Estimates for ideal, clean interfaces

- Bi2Se3O10(100) with a ZrSi2(021) overlayer: ML-estimated r2SCAN+rVV10 (remark: this method failed a lab check: work of separation) work per unit area to separate the interface into two free surfaces 1.39 J/m^2
- Na(110) on SiC(11−20) (4H structure): ML-estimated r2SCAN+rVV10 (remark: this method failed its lab check) reversible work per unit area to separate the interface into two free surfaces 1.23 J/m^2